## Au(111) contact on LaCuO$_2$(01$\bar{1}$2), lattice match 2
ML-r2SCAN+rVV10 with HSE06 band edges results
remark: this method failed a lab check
n-type SBH: 2.23 eV

## Ir(100) contact on UO$_3$(100)
ML-r2SCAN+rVV10 with HSE06 band edges results
remark: this method failed a lab check
n-type SBH: 0.43 eV

## Pm-3m CoGa(110) on C2/m Ga4GeO8(20-1)
ML-r2SCAN+rVV10 with HSE06 band edges results
remark: this method failed a lab check
n-type SBH: 0.02 eV

## TbTe(100) contact on V$_2$MoO$_8$(010)
ML-r2SCAN+rVV10 with HSE06 band edges results
remark: this method failed a lab check; 4f levels left out
n-type SBH: -0.20 eV

## YPt$_2$(110) contact on Cu$_3$TaSe$_4$(100)
ML-r2SCAN+rVV10 with HSE06 band edges results
remark: this method failed a lab check
n-type SBH: 0.88 eV

## TiSe(10$\bar{1}$0) contact on As$_2$Te$_3$(201)
ML-r2SCAN+rVV10 with HSE06 band edges results
remark: this method failed a lab check
n-type SBH: 0.10 eV

## NbC(100) contact on Si$_3$Ge(210) [diamond structure (310)]
ML-r2SCAN+rVV10 with HSE06 band edges results
remark: this method failed a lab check
n-type SBH: 0.57 eV

## Pm-3m NbIr3(110) on R-3m RbPrSe2(0001)
ML-r2SCAN+rVV10 with HSE06 band edges results
remark: this method failed a lab check; 4f levels left out
n-type SBH: 2.34 eV

## YH$_2$(111) contact on LaOCl(001), lattice match 2
ML-r2SCAN+rVV10 with HSE06 band edges results
remark: this method failed a lab check
n-type SBH: 0.58 eV

## LaBi(100) contact on rhombohedral Al$_2$O$_3$(01$\bar{1}$2), lattice match 2
ML-r2SCAN+rVV10 with HSE06 band edges results
remark: this method failed a lab check
n-type SBH: 3.55 eV

## NbP(001) contact on Cs$_2$HgO$_2$(001)
ML-r2SCAN+rVV10 with HSE06 band edges results
remark: this method failed a lab check
n-type SBH: 1.28 eV

## Al(100) contact on RbO(011)
ML-r2SCAN+rVV10 with HSE06 band edges results
remark: this method failed a lab check
n-type SBH: 2.62 eV

## PtSn(10$\bar{1}$0) contact on MgCl$_2$(0001)
ML-r2SCAN+rVV10 with HSE06 band edges results
remark: this method failed a lab check
n-type SBH: 2.29 eV

## TaTe$_2$(20$\bar{1}$) contact on Sr$_2$Ta$_2$O$_7$(010) (Cmc2$_1$)
ML-r2SCAN+rVV10 with HSE06 band edges results
remark: this method failed a lab check
n-type SBH: 1.87 eV

## PdSb$_2$(110) contact on LiBr(100)
ML-r2SCAN+rVV10 with HSE06 band edges results
remark: this method failed a lab check
n-type SBH: 3.41 eV

## HfMo$_2$(110) contact on SnS(100)
ML-r2SCAN+rVV10 with HSE06 band edges results
remark: this method failed a lab check
n-type SBH: 0.33 eV